interface of β-Al₀.₂₅In₀.₂₅Ga₁.₅O₃ with β-(Al₀.₆₂₅Ga₀.₃₇₅)₂O₃, coherently strained to (010)-oriented β-Al₀.₅Ga₁.₅O₃ | an ML model of a dielectric-dependent hybrid + SOC (remark: this method failed a lab check) | conduction band lineup (β-Al₁.₂₅Ga₀.₇₅O₃ measured from β-Al₀.₂₅In₀.₂₅Ga₁.₅O₃) 1.37 eV
interface of Ba₀.₅Sr₀.₅TiO₃ with PbTi₀.₇₅Ge₀.₂₅O₃, coherently strained to (001)-oriented SrTiO₃ | an ML model of a dielectric-dependent hybrid + SOC (remark: this method failed a lab check) | conduction band lineup (PbTi₀.₇₅Ge₀.₂₅O₃ measured from Ba₀.₅Sr₀.₅TiO₃) 0.06 eV
interface of β-AlGaO₃ with β-(In₀.₁₂₅Ga₀.₈₇₅)₂O₃, coherently strained to (2̄01)-oriented β-In₀.₂₅Ga₁.₇₅O₃ | an ML model of a dielectric-dependent hybrid + SOC (remark: this method failed a lab check) | conduction band lineup (β-In₀.₂₅Ga₁.₇₅O₃ measured from β-AlGaO₃) -0.80 eV
interface of β-(Al₀.₃₇₅Ga₀.₆₂₅)₂O₃ with β-AlGaO₃, coherently strained to (2̄01)-oriented β-AlIn₀.₂₅Ga₀.₇₅O₃ | an ML model of a dielectric-dependent hybrid + SOC (remark: this method failed a lab check) | conduction band lineup (β-AlGaO₃ measured from β-Al₀.₇₅Ga₁.₂₅O₃) 0.26 eV
interface of Ba₀.₅Pb₀.₅Hf₀.₇₅Ti₀.₂₅O₃ with KTaO₃, coherently strained to (001)-oriented KNb₀.₅Sb₀.₅O₃ | an ML model of a dielectric-dependent hybrid + SOC (remark: this method failed a lab check) | conduction band lineup (KTaO₃ measured from Ba₀.₅Pb₀.₅Hf₀.₇₅Ti₀.₂₅O₃) -0.69 eV
interface of La₀.₅Bi₀.₅Al₀.₇₅Sc₀.₂₅O₃ with BaGeO₃, coherently strained to (001)-oriented LaGaO₃ | an ML model of a dielectric-dependent hybrid + SOC (remark: this method failed a lab check) | conduction band lineup (BaGeO₃ measured from La₀.₅Bi₀.₅Al₀.₇₅Sc₀.₂₅O₃) -2.76 eV
interface of BaZr₀.₇₅Ti₀.₂₅O₃ with SrSn₀.₅Ti₀.₅O₃, coherently strained to (001)-oriented SrTiO₃ | an ML model of a dielectric-dependent hybrid + SOC (remark: this method failed a lab check) | conduction band lineup (SrSn₀.₅Ti₀.₅O₃ measured from BaZr₀.₇₅Ti₀.₂₅O₃) 0.79 eV
interface of La₀.₅Bi₀.₅ScO₃ with Ba₀.₅Sr₀.₅TiO₃, coherently strained to (001)-oriented KTa₀.₇₅Sb₀.₂₅O₃ | an ML model of a dielectric-dependent hybrid + SOC (remark: this method failed a lab check) | conduction band lineup (Ba₀.₅Sr₀.₅TiO₃ measured from La₀.₅Bi₀.₅ScO₃) -1.21 eV
interface of BaHf₀.₅Sn₀.₅O₃ with BaZr₀.₅Sn₀.₅O₃, coherently strained to (001)-oriented Ca₀.₅Pb₀.₅ZrO₃ | an ML model of a dielectric-dependent hybrid + SOC (remark: this method failed a lab check) | conduction band lineup (BaZr₀.₅Sn₀.₅O₃ measured from BaHf₀.₅Sn₀.₅O₃) 0.02 eV
interface of LaGa₀.₇₅In₀.₂₅O₃ with NaTaO₃, coherently strained to (001)-oriented SrTiO₃ | an ML model of a dielectric-dependent hybrid + SOC (remark: this method failed a lab check) | conduction band lineup (NaTaO₃ measured from LaGa₀.₇₅In₀.₂₅O₃) -1.50 eV
Ba0.5Pb0.5Hf0.5Ti0.5O3/Ba0.5Sr0.5HfO3 on Ba0.5Pb0.5Hf0.5Ti0.5O3(001) | an ML model of a dielectric-dependent hybrid + SOC (remark: this method failed a lab check) | conduction band lineup (Ba₀.₅Sr₀.₅HfO₃ measured from Ba₀.₅Pb₀.₅Hf₀.₅Ti₀.₅O₃) 1.51 eV
interface of SrGeO₃ with Ba₀.₅Sr₀.₅Ti₀.₂₅Ge₀.₇₅O₃, coherently strained to (001)-oriented La₀.₅Bi₀.₅ScO₃ | an ML model of a dielectric-dependent hybrid + SOC (remark: this method failed a lab check) | conduction band lineup (Ba₀.₅Sr₀.₅Ti₀.₂₅Ge₀.₇₅O₃ measured from SrGeO₃) 1.24 eV
interface of Y₀.₅Bi₀.₅InO₃ with KNbO₃, coherently strained to (001)-oriented Ba₀.₅Pb₀.₅Sn₀.₅Ti₀.₅O₃ | an ML model of a dielectric-dependent hybrid + SOC (remark: this method failed a lab check) | conduction band lineup (KNbO₃ measured from Y₀.₅Bi₀.₅InO₃) -1.93 eV
PbSnO3/PbTiO3 on K0.5Ag0.5Ta0.75Sb0.25O3(001) | an ML model of a dielectric-dependent hybrid + SOC (remark: this method failed a lab check) | conduction band lineup (PbTiO₃ measured from PbSnO₃) -0.16 eV
interface of β-Al₀.₂₅In₀.₅Ga₁.₂₅O₃ with β-(In₀.₁₂₅Ga₀.₈₇₅)₂O₃, coherently strained to (001)-oriented β-Al₀.₂₅Ga₁.₇₅O₃ | an ML model of a dielectric-dependent hybrid + SOC (remark: this method failed a lab check) | conduction band lineup (β-In₀.₂₅Ga₁.₇₅O₃ measured from β-Al₀.₂₅In₀.₅Ga₁.₂₅O₃) 0.05 eV
interface of BaZr₀.₅Sn₀.₅O₃ with LaScO₃, coherently strained to (001)-oriented BaSnO₃ | an ML model of a dielectric-dependent hybrid + SOC (remark: this method failed a lab check) | conduction band lineup (LaScO₃ measured from BaZr₀.₅Sn₀.₅O₃) -0.07 eV
interface of PbTiO₃ with K₀.₅Na₀.₅NbO₃, coherently strained to (001)-oriented SrTiO₃ | an ML model of a dielectric-dependent hybrid + SOC (remark: this method failed a lab check) | conduction band lineup (K₀.₅Na₀.₅NbO₃ measured from PbTiO₃) -0.43 eV
interface of YGa₀.₂₅Sc₀.₇₅O₃ with Y₀.₅Bi₀.₅GaO₃, coherently strained to (001)-oriented SrTiO₃ | an ML model of a dielectric-dependent hybrid + SOC (remark: this method failed a lab check) | conduction band lineup (Y₀.₅Bi₀.₅GaO₃ measured from YGa₀.₂₅Sc₀.₇₅O₃) -1.64 eV
interface of β-Al₀.₂₅In₀.₂₅Ga₁.₅O₃ with β-(In₀.₂₅Ga₀.₇₅)₂O₃, coherently strained to (001)-oriented β-AlIn₀.₅Ga₀.₅O₃ | an ML model of a dielectric-dependent hybrid + SOC (remark: this method failed a lab check) | conduction band lineup (β-In₀.₅Ga₁.₅O₃ measured from β-Al₀.₂₅In₀.₂₅Ga₁.₅O₃) -0.31 eV
interface of Sr₀.₅Pb₀.₅Zr₀.₇₅Hf₀.₂₅O₃ with KTa₀.₅Nb₀.₅O₃, coherently strained to (001)-oriented PbZr₀.₂₅Ti₀.₇₅O₃ | an ML model of a dielectric-dependent hybrid + SOC (remark: this method failed a lab check) | conduction band lineup (KTa₀.₅Nb₀.₅O₃ measured from Sr₀.₅Pb₀.₅Zr₀.₇₅Hf₀.₂₅O₃) -1.77 eV
interface of SrZrO₃ with KTaO₃, coherently strained to (001)-oriented Sr₀.₅Pb₀.₅TiO₃ | an ML model of a dielectric-dependent hybrid + SOC (remark: this method failed a lab check) | conduction band lineup (KTaO₃ measured from SrZrO₃) -1.91 eV
La0.5Bi0.5InO3/SrSnO3 on LaScO3(001) | an ML model of a dielectric-dependent hybrid + SOC (remark: this method failed a lab check) | conduction band lineup (SrSnO₃ measured from La₀.₅Bi₀.₅InO₃) -1.08 eV
interface of PbTi₀.₂₅Ge₀.₇₅O₃ with Sr₀.₅Pb₀.₅TiO₃, coherently strained to (001)-oriented NdGaO₃ | an ML model of a dielectric-dependent hybrid + SOC (remark: this method failed a lab check) | conduction band lineup (Sr₀.₅Pb₀.₅TiO₃ measured from PbTi₀.₂₅Ge₀.₇₅O₃) -0.03 eV
BaZr0.75Ti0.25O3/LaLuO3 on BaSnO3(001) | an ML model of a dielectric-dependent hybrid + SOC (remark: this method failed a lab check) | conduction band lineup (LaLuO₃ measured from BaZr₀.₇₅Ti₀.₂₅O₃) 2.84 eV
interface of La₀.₅Y₀.₅GaO₃ with Sr₀.₅Pb₀.₅Hf₀.₅Ti₀.₅O₃, coherently strained to (001)-oriented SrHf₀.₂₅Ti₀.₇₅O₃ | an ML model of a dielectric-dependent hybrid + SOC (remark: this method failed a lab check) | conduction band lineup (Sr₀.₅Pb₀.₅Hf₀.₅Ti₀.₅O₃ measured from La₀.₅Y₀.₅GaO₃) -1.38 eV
β-Al1.25Ga0.75O3/β-Al1.25In0.25Ga0.5O3 on β-AlGaO3(010) | an ML model of a dielectric-dependent hybrid + SOC (remark: this method failed a lab check) | conduction band lineup (β-Al₁.₂₅In₀.₂₅Ga₀.₅O₃ measured from β-Al₁.₂₅Ga₀.₇₅O₃) -0.65 eV
interface of Sr₀.₅Ca₀.₅TiO₃ with Sr₀.₅Pb₀.₅HfO₃, coherently strained to (001)-oriented BiScO₃ | an ML model of a dielectric-dependent hybrid + SOC (remark: this method failed a lab check) | conduction band lineup (Sr₀.₅Pb₀.₅HfO₃ measured from Sr₀.₅Ca₀.₅TiO₃) 1.20 eV
interface of LaAl₀.₇₅Sc₀.₂₅O₃ with LaAl₀.₅Sc₀.₅O₃, coherently strained to (001)-oriented KSbO₃ | an ML model of a dielectric-dependent hybrid + SOC (remark: this method failed a lab check) | conduction band lineup (LaAl₀.₅Sc₀.₅O₃ measured from LaAl₀.₇₅Sc₀.₂₅O₃) 0.32 eV
interface of BaTiO₃ with Sr₀.₅Pb₀.₅TiO₃, coherently strained to (001)-oriented LaScO₃ | an ML model of a dielectric-dependent hybrid + SOC (remark: this method failed a lab check) | conduction band lineup (Sr₀.₅Pb₀.₅TiO₃ measured from BaTiO₃) 0.12 eV
interface of NaSbO₃ with KTaO₃, coherently strained to (001)-oriented PrScO₃ | an ML model of a dielectric-dependent hybrid + SOC (remark: this method failed a lab check) | conduction band lineup (KTaO₃ measured from NaSbO₃) 1.33 eV
interface of NaTa₀.₇₅Nb₀.₂₅O₃ with CaSnO₃, coherently strained to (001)-oriented KTaO₃ | an ML model of a dielectric-dependent hybrid + SOC (remark: this method failed a lab check) | conduction band lineup (CaSnO₃ measured from NaTa₀.₇₅Nb₀.₂₅O₃) 0.42 eV
SrZr0.75Ti0.25O3/KTaO3 on LaScO3(001) | an ML model of a dielectric-dependent hybrid + SOC (remark: this method failed a lab check) | conduction band lineup (KTaO₃ measured from SrZr₀.₇₅Ti₀.₂₅O₃) -0.88 eV